1. monoclinic Ga$_{2}$O$_{7}$Rh$_{2}$Sr (space group C2, no. 5): ML-DFT-r2SCAN Young's modulus (Y) 127 GPa
2. rhombohedral In$_{33}$S$_{7}$Se$_{28}$ (space group R3, no. 146): ML-r²SCAN+rVV10 Young's modulus (Y) 28 GPa